Machine-learning estimates, not calculations

beta-Ga2O3 (C2/m), Ga_i–Sn_Ga center
functional: estimated DFT-HSE06
binding energy (positive if they attract) (Sn_Ga(+1) + Ga_i(+1) → Sn_Ga–Ga_i(+2)): -0.23 eV

HfO2 (Pca21), C on Hf's site next to interstitial Be
functional: surrogate DFT-HSE06
binding energy (positive if they attract) (C_Hf(-3) + Be_i(0) → C_Hf–Be_i(-3)): 3.29 eV